Surrogate-model predictions for real and hypothetical materials (not calculations):

When Ba$_2$CuAl (R3m) is calculated with ML-DFT (r2SCAN), the resistivity ρ at 300 K is 61 uOhm cm.
When Cs$_2$OsP$_2$ (Ibam) is calculated with ML-DFT (r2SCAN), the resistivity ρ at 300 K is 95 uOhm cm.